Rough figures, taken from calculations and perturbed at random.

According to approximate HSE06 hybrid DFT, the binding energy (positive if they attract) (between neutral defects) for the P-C pair (PSi–CN) in beta-silicon nitride equals about 4.28 eV.
The approximate HSE06 hybrid DFT binding energy (positive if they attract) (between neutral defects) for the vacancy-N pair (VO–NO) in IGZO (P2/m, #10, modeled as an ordered alloy) is about 1.4 eV.
Note that the approximate HSE06 hybrid DFT binding energy (positive if they attract) (between neutral defects) for the Be-Be pair (BeGa–BeGa) in zincblende gallium antimonide is 0.34 eV.
At the approximate HSE06 hybrid DFT level, the binding energy (positive if they attract) (between neutral defects) for Sr on Zr's site next to a vacancy of O in monoclinic ZrO2 (P21/c) (remark: the host may rearrange around Sr_Zr(0)) is about 6.59 eV.
The entry for the H interstitial complexed with vanadium substituting for Si in 4H-silicon carbide records the approximate HSE06 hybrid DFT binding energy (positive if they attract) (between neutral defects) as about 2.43 eV.
With the approximate HSE06 hybrid DFT functional, the binding energy (positive if they attract) (between neutral defects) for Al on Zr's site next to Ge on Zr's site in monoclinic ZrO2 (P21/c) works out to about 0.78 eV.
We report the approximate HSE06 hybrid DFT binding energy (positive if they attract) (between neutral defects) for the vacancy-Al pair (VO–AlGa) in IGZO (P2/m, #10, modeled as an ordered alloy) as 0.20 eV.
For a system consisting of the La-Al pair (LaHf–AlSi) in zircon-type hafnium silicate (remark: Al_Si–La_Hf can rearrange into a lower defect), the approximate HSE06 hybrid DFT binding energy (positive if they attract) (between neutral defects) is 0.33 eV.
According to approximate HSE06 hybrid DFT, the binding energy (positive if they attract) (between neutral defects) for the Hf-Ge pair (HfGa–GeGa) in monoclinic gallium oxide equals about -0.01 eV.
The short answer is that the approximate HSE06 hybrid DFT binding energy (positive if they attract) (between neutral defects) for the Si-Si pair (SiGe–SiGe) in rutile germanium dioxide (P42/mnm, #136) is -0.76 eV.
